Read every value below as a machine-learned estimate of what the stated method would give, not as a calculation or measurement. Some random noise has been added.

Estimated r2SCAN+rVV10 | Nb(110) deposited over 12.1 atoms of Cr per square nanometre on NbB(111) (remark: this method has passed no lab check, and failed one on pairs that react) | relaxed separation work (lower of the values for leaving the impurity on the film or on the substrate) | 4.7 J/m²
Going by estimated r²SCAN, the interfacial work of separation for an overlayer of Ru(0001) on MoO3(100) with 1/3 ML of S at the buried interface (remark: not checked against measurements) should be 0.2 J/m².
This section concerns the W(110)/ScB2(10-11) stack with 2.4e14 N atoms per square centimetre between the layers (remark: this method has passed no lab check, and failed one on pairs that react), whose work of adhesion (energy per area to part the interface into relaxed surfaces, leaving the impurity where the energy is lower) in estimated r2SCAN+rVV10 is 3.87 J/m².
Checked the estimated r2SCAN+rVV10 relaxed separation energy per unit area for the Ni(001)/Y2SiO5(-111) junction incorporating Cl at 2/3 monolayer coverage (remark: this method failed a lab check: a work of adhesion's change between two substrates) and got 1.09 J/m².
Modelling tetragonal zirconia-type ZrO2(101) coated with Pd(001), with Cl at an areal density of 3.3 nm^-2 at the boundary (remark: not checked against measurements) with estimated r²SCAN, one finds that the relaxed work of separation (cost per unit area of detaching the film, with the impurity on the more favourable face) is 0.03 J/m².
If estimated r2SCAN+rVV10 is used for an overlayer of Al(111) on V-terminated VB2(0001) with 11.4 F atoms per square nanometre at the buried interface (remark: this method has passed no lab check, and failed one on pairs that react), the resulting work of adhesion (energy per area to part the interface into relaxed surfaces, leaving the impurity where the energy is lower) is 0.71 J/m².
With estimated r2SCAN+rVV10, the work of separation after relaxation for Pd(001) deposited over H impurities at 4.4e14 cm⁻² on PbF2(111) (remark: this method failed a lab check: a work of adhesion's change between two substrates) is 1.05 J/m².
In the case of a film of Mo(110) on TiN(110) with Zr at a dose of 7.9e14 cm^-2 at the interface (remark: not checked against measurements), the work of separation (relaxed separated slabs minus the joined interface, per unit area, with the impurity on its preferred side) from estimated r²SCAN is 3.51 J/m².
Estimated r²SCAN | a layer of Cu(111) on a substrate of VB(101) with 8.9 atoms/nm² of C sandwiched between them (remark: not checked against measurements) | interfacial work of separation (both surfaces relaxed, impurity retained by the one that binds it more strongly) | 2.37 J/m²
Result for the Co(0001)/Ti-terminated Ti5Si3(0001) stack with an amount of N equivalent to 0.56 ML between the layers (remark: not checked against measurements), estimated r²SCAN level, work of separation (relaxed separated slabs minus the joined interface, per unit area, with the impurity on its preferred side): 2.9 J/m².
The estimated r2SCAN+rVV10 result for the relaxed work of adhesion of La(111) on B-terminated Ta2B(001) with N at 1.75 monolayer coverage trapped beneath the film (remark: this method has passed no lab check, and failed one on pairs that react) is 2.5 J/m².
In the estimated r2SCAN+rVV10 description of Ag(111) deposited over a sheet density of 1.1e15 Cl atoms per cm² on Ta-terminated ε-TaN-type TaN(0001) (remark: this method has passed no lab check, and failed one on pairs that react), the work of separation (relaxed, with the impurity staying on whichever surface gives the lower energy) is 0.6 J/m².
Note on Ni(001) on baddeleyite-type HfO2(-111) with H impurities at 5.7e14 cm⁻² where the two meet (remark: this method failed a lab check: a work of adhesion's change between two substrates): work of separation (relaxed separated slabs minus the joined interface, per unit area, with the impurity on its preferred side) with estimated r2SCAN+rVV10 is about 1.5 J/m².
As for TiN(001) on corundum-type Al2O3(0001) with an amount of Cl equivalent to 0.46 ML between them (remark: not checked against measurements), the interfacial work of separation (both surfaces relaxed, impurity retained by the one that binds it more strongly) with estimated r²SCAN comes out at about 0.4 J/m².
For the Cr(110)/LaOBr(001) interface with a sheet density of 1.1e15 H atoms per cm² (remark: this method failed a lab check: a work of adhesion's change between two substrates), the estimated r2SCAN+rVV10 impurity-modified work of separation is about 0.3 J/m².
The estimated r²SCAN number for the relaxed work of separation of the In(101)/C-terminated WC(0001) junction incorporating B at 1.14 monolayer coverage (remark: not checked against measurements) is about 0.7 J/m².
In the estimated r²SCAN description of the Ta(110)/BaO(110) junction incorporating N at 4.6 atoms per nm² (remark: not checked against measurements), the work of separation (relaxed separated slabs minus the joined interface, per unit area, with the impurity on its preferred side) is 1.4 J/m².
